According to an ML model of a learned potential, non-crystalline Si71S19As6Ga4 has a mass density (ρ) of 3.3 g/cc. According to ML-r2SCAN, VN on ZnO(0001) has an interfacial energy per unit area (γ_int) of -0.8 J m⁻². According to ML-r2SCAN+rVV10, non-crystalline Al2O3-ZrO2-WO3 (molar ratio 50.4:34.6:15) (remark: a learned potential made the glass) has a mass density (ρ) of 4.4 g/cc. According to ML-r2SCAN, the (100) surface plane of Ti-Al-Ni-Mo compound Ti10Al15Ni2Mo9 (P1, #1) has an electron work function of 4.3 eV. According to ML-r2SCAN, the (111) surface plane of Ti-Cd-Ga compound TiCdGa2 (P4/mmm, #123) has an electron work function of 4.4 eV. At the ML-HSE06 level, amorphous Si68La32 oxide (remark: a learned potential made the glass) shows a predicted bandgap energy with band tails included of 5.8 eV. According to ML-r2SCAN, non-crystalline P78B14Ni8 (remark: a learned potential made the glass) has a mass density (ρ) of 3.5 g/cc. At the ML-HSE06 level, N vacancy in ZnSnNAs (Cc) (remark: further charges may be stable) shows a charge-state transition level (0/−1) referenced to the VBM of 0.6 eV.